Estimated by a model fitted to DFT

Pm-3m NbRh3(100) on Fm-3m Ar(100); ML-r2SCAN+rVV10 (remark: this method failed a lab check: work of separation); separation work 0.2 J m-2
NaCl-type NdTe (100)/CaFe2O4-type SrY₂O₄ (001) junction; ML-r2SCAN+rVV10 (remark: this method failed a lab check: work of separation); separation work 0.9 J m-2
interface between Tl (0001) and wurtzite-type BeO (112̄0); ML-r2SCAN+rVV10 (remark: this method failed a lab check: a work of adhesion's change between two substrates); ideal work of separation (W_sep) 0.4 J m-2
orthorhombic TlF₃ (010)/tetragonal MgF₂ (110) junction; ML-r2SCAN+rVV10; separation work 0.7 J m-2
P-3m1 Ni2In3(01-11) on Pm-3m YPd3(100); ML-r2SCAN+rVV10; separation work 2.8 J m-2
cubic CsPbBr₃ (110)/rhombohedral KYS₂ (101̄4) junction; ML-r2SCAN+rVV10; separation work 0.3 J m-2
cubic VH₂ (110)/β-W (100) junction; ML-r2SCAN+rVV10; separation work 4.3 J m-2
orthorhombic Nb₅B₆ (010)/cubic LuPd (110) junction; ML-r2SCAN+rVV10; separation work 3.4 J m-2
interface between Ga (010) and anti-anatase-type Mo₂N (101); ML-r2SCAN+rVV10 (remark: this method has passed no lab check, and failed one on pairs that react); ideal work of separation (W_sep) 2.7 J m-2
zircon-type HfSiO₄ (101)/tetragonal ScVO₄ (101) junction; ML-r2SCAN+rVV10; separation work 2.8 J m-2
P4132 Mo3Al2C(100) on P-421m AgYTe2(100); ML-r2SCAN+rVV10 (remark: this method failed a lab check: work of separation); separation work 1.8 J m-2
rhombohedral BaTiF₆ (011̄2)/rhombohedral Al₂O₃ (011̄2) junction; ML-r2SCAN+rVV10; separation work 1 J m-2
Im-3m Cr(110) on P21/c MoO2(100); ML-r2SCAN+rVV10; separation work 3.2 J m-2
tetragonal Zr₅Te₄ (100)/bcc Mo (111) junction; ML-r2SCAN+rVV10; separation work 2.4 J m-2
Im-3m Ta(110) on I4/m Nb21S8(110); ML-r2SCAN+rVV10; separation work 4.3 J m-2
hexagonal NbN (101̄2)/orthorhombic KO (010) junction; ML-r2SCAN+rVV10 (remark: this method failed a lab check: work of separation); separation work 3.6 J m-2